Approximate values from a learned model for known or invented materials (not first-principles results).

When fluorine incorporated on the oxygen sublattice (F_O) in orthorhombic magnesium metagermanate in Cmcm (growth conditions most conducive to defect formation) is calculated with ML-r2SCAN with HSE06 band edges (remark: further charges may be stable), the formation energy ΔEf with the Fermi level at the center of the bandgap is 0.08 eV.

When a gold monovacancy (V_Au) in monoclinic AuGeSe3 in P21/c (growth conditions most conducive to defect formation) is calculated with ML-r2SCAN+rVV10 with HSE06 band edges (remark: further charges may be stable), the formation energy ΔEf with the Fermi level at the center of the bandgap is 0.50 eV.

When a hydrogen interstitial defect (H_i) in triclinic BaGeF4 in P1 (growth conditions most conducive to defect formation) is calculated with ML-r2SCAN+rVV10 with HSE06 band edges (remark: further charges may be stable), the formation energy ΔEf with the Fermi level at the center of the bandgap is 1.55 eV.

We ran ML-r2SCAN with HSE06 band edges on an arsenic monovacancy (V_As) in cubic AlIn3As4 in P-43m (growth conditions most conducive to defect formation) (remark: further charges may be stable) and found that its formation energy ΔEf with the Fermi level at the center of the bandgap is 2.10 eV.

We ran an ML model of the study of a defect (r2SCAN, against HSE06's band edges) on a tantalum self-interstitial (Ta_i) in triclinic Ta3Y7O18 in P-1 (remark: further charges may be stable) and found that its defect formation energy for a midgap Fermi level, minimized over the allowed atomic chemical potentials is -0.48 eV.

When fluorine incorporated on the selenium sublattice (F_Se) in cubic lead(II) selenide in Fm-3m (growth conditions most conducive to defect formation) is calculated with ML-r2SCAN+rVV10 with HSE06 band edges (remark: further charges may be stable), the formation energy ΔEf with the Fermi level at the center of the bandgap is 0.66 eV.

We ran ML-r2SCAN+rVV10 with HSE06 band edges on S on In's site in LaMnInS3 in Pnma (in the growth that favours it most) (remark: further charges may be stable) and found that its formation energy ΔEf with the Fermi level at the center of the bandgap is 1.41 eV.

When a barium monovacancy (V_Ba) in hexagonal Zn15BaS16 in P63mc (growth conditions most conducive to defect formation) is calculated with ML-r2SCAN+rVV10 with HSE06 band edges (remark: further charges may be stable), the formation energy ΔEf with the Fermi level at the center of the bandgap is 0.74 eV.

We ran ML-r2SCAN with HSE06 band edges on hafnium incorporated on the actinium sublattice (Hf_Ac) in tetragonal Pd2Ac2O5 in P42/m (growth conditions most conducive to defect formation) (remark: further charges may be stable) and found that its formation energy ΔEf with the Fermi level at the center of the bandgap is 2.11 eV.

When gadolinium incorporated on the barium sublattice (Gd_Ba) in monoclinic GaCuBa2S4 in P21/m (growth conditions most conducive to defect formation) is calculated with ML-r2SCAN+rVV10 with HSE06 band edges (remark: further charges may be stable), the formation energy ΔEf with the Fermi level at the center of the bandgap is 1.23 eV.

When F on O's site in In7GeIrO8 in F-43m (in the growth that favours it most) is calculated with ML-r2SCAN with HSE06 band edges (remark: further charges may be stable), the formation energy ΔEf with the Fermi level at the center of the bandgap is -0.55 eV.

When carbon on the phosphorus site (C_P) in triclinic C9H9NNaO7PS in P-1 (growth conditions most conducive to defect formation) is calculated with ML-r2SCAN with HSE06 band edges (remark: further charges may be stable), the formation energy ΔEf with the Fermi level at the center of the bandgap is 3.33 eV.

We ran ML-r2SCAN with HSE06 band edges on O vacancy in Bi3SbO7 in C2221 (in the growth that favours it most) (remark: further charges may be stable) and found that its formation energy ΔEf with the Fermi level at the center of the bandgap is 0.48 eV.

We ran ML-r2SCAN+rVV10 with HSE06 band edges on a selenium self-interstitial (Se_i) in trigonal Mo2TeSe3 in P3m1 (growth conditions most conducive to defect formation) (remark: further charges may be stable) and found that its formation energy ΔEf with the Fermi level at the center of the bandgap is 3.70 eV.

We ran ML-r2SCAN+rVV10 with HSE06 band edges on an arsenic monovacancy (V_As) in tetragonal Sn2CdMgAs4 in I-4 (growth conditions most conducive to defect formation) (remark: further charges may be stable) and found that its formation energy ΔEf with the Fermi level at the center of the bandgap is 1.73 eV.

When As on Ti's site in Ga4TiO8 in C2/m (in the growth that favours it most) is calculated with ML-r2SCAN with HSE06 band edges (remark: further charges may be stable), the formation energy ΔEf with the Fermi level at the center of the bandgap is -0.29 eV.

We ran ML-r2SCAN+rVV10 with HSE06 band edges on iodine incorporated on the selenium sublattice (I_Se) in orthorhombic AgRbSe4 in P212121 (growth conditions most conducive to defect formation) (remark: further charges may be stable) and found that its formation energy ΔEf with the Fermi level at the center of the bandgap is 1.46 eV.

When fluorine incorporated on the tellurium sublattice (F_Te) in rhombohedral SnPbTe2 in R3m (growth conditions most conducive to defect formation) is calculated with ML-r2SCAN+rVV10 with HSE06 band edges (remark: further charges may be stable), the formation energy ΔEf with the Fermi level at the center of the bandgap is 1.16 eV.

We ran ML-r2SCAN with HSE06 band edges on lithium incorporated on the magnesium sublattice (Li_Mg) in tetragonal Zn3MgSe4 in I-42m (growth conditions most conducive to defect formation) (remark: further charges may be stable) and found that its formation energy ΔEf with the Fermi level at the center of the bandgap is 0.01 eV.

When boron incorporated on the carbon sublattice (B_C) in trigonal Al2SrC2 in P-3m1 (growth conditions most conducive to defect formation) is calculated with ML-r2SCAN with HSE06 band edges (remark: further charges may be stable), the formation energy ΔEf with the Fermi level at the center of the bandgap is 1.93 eV.

We ran ML-r2SCAN with HSE06 band edges on an oxygen monovacancy (V_O) in monoclinic Ge23SiO48 in C2 (growth conditions most conducive to defect formation) (remark: further charges may be stable) and found that its formation energy ΔEf with the Fermi level at the center of the bandgap is 0.55 eV.

We ran an ML model of the study of a defect (r2SCAN, against HSE06's band edges) on aluminum incorporated on the zinc sublattice (Al_Zn) in hexagonal Mo3Zn2O8 in P63mc (remark: further charges may be stable) and found that its defect formation energy for a midgap Fermi level, minimized over the allowed atomic chemical potentials is -0.13 eV.

We ran ML-r2SCAN+rVV10 with HSE06 band edges on nitrogen incorporated on the phosphorus sublattice (N_P) in monoclinic Sn2Ba3P4 in P21/c (growth conditions most conducive to defect formation) (remark: further charges may be stable) and found that its formation energy ΔEf with the Fermi level at the center of the bandgap is 1.63 eV.

When ruthenium incorporated on the germanium sublattice (Ru_Ge) in monoclinic CaGeSiO5 in C2/c (growth conditions most conducive to defect formation) is calculated with ML-r2SCAN with HSE06 band edges (remark: further charges may be stable), the formation energy ΔEf with the Fermi level at the center of the bandgap is 0.62 eV.